Surrogate-model predictions for known or invented materials.

We ran ML-r²SCAN on TbScSb in P4/nmm, No. 129 and found that its E_f is -1.00 eV atom⁻¹.
We ran ML-r²SCAN on TaV2Ir36 in P-3m1, No. 164 and found that its estimated band-gap energy is 0.00 eV.
We ran ML-r²SCAN with HSE06 band edges on a F vacancy (VF) in BaSr2(CO3)2F2 in Cmcm, No. 63 (remark: further charges may be stable) and found that its acceptor ionization energy (−1/0) is 6.46 eV.
When the ZrSiS/ZrNCl monolayer contact is calculated with ML-r²SCAN+rVV10 with HSE06 band edges (remark: this method failed a lab check), the electron barrier height is 0.34 eV.
We ran ML-r²SCAN on Nb2AlC on an AlP (001) substrate and found that its interfacial energy is 0.70 J m-2.
When LiLa2LuSi2O8F2 in P21 is calculated with ML-r²SCAN, quasi-harmonic to first order, the r2SCAN-calculated average linear thermal expansivity at T = 300 K is 9.0 ppm/°C.
When Co2Pd5TlAs2 in I4/mmm, No. 139 is calculated with ML-r²SCAN, the E_f is -0.19 eV atom⁻¹.
When YIn3 on a β-Ga2O3 (-201) substrate is calculated with ML-r²SCAN, the interfacial energy is -2.52 J m-2.
We ran ML-r²SCAN+rVV10 on K2TeBr2Cl4 in Pm, No. 6 and found that its me* is 0.77 m_e.
When a neutral Se vacancy (VSe) in Li2Fe2TeSe3 in C2, No. 5 (Se-rich conditions) is calculated with ML-r²SCAN+rVV10, the energy of formation is 2.90 eV.
When Ni (111) deposited on NaF (001) is calculated with ML-r²SCAN+rVV10 (remark: this method failed a lab check), the work of separation W_sep is 0.42 J m-2.
When monolayer GaS on HfTe2 is calculated with ML-r²SCAN+rVV10 with HSE06 band edges (remark: this method failed a lab check), the electron barrier height is 1.27 eV.